| formula | space group | system | theory | result |
|---|---|---|---|---|
| CaSO4(001)/CdTe(110), fit 2 | - | - | ML-r²SCAN+rVV10 with HSE06 band edges | valence offset (film less substrate) -3.1 eV |
| SrSiCO5 | P-1 | (10-1) surface | an ML model of the study of adsorption in HSE06 (starting from r²SCAN's structures) | adsorption energy of OH by HSE06 2.1 eV |